Predictions of a model fitted to DFT (not calculations):

Task: estimate the ML-r2SCAN+rVV10 with HSE06 band edges result for BiF3(100) contacted by NbIr(110) (remark: this method failed a lab check).
Answer: hole barrier height 3.78 eV

Task: estimate the ML-r2SCAN+rVV10 with HSE06 band edges result for ZnF2(100) contacted by Os(0001) (remark: this method failed a lab check).
Answer: hole barrier height 4.04 eV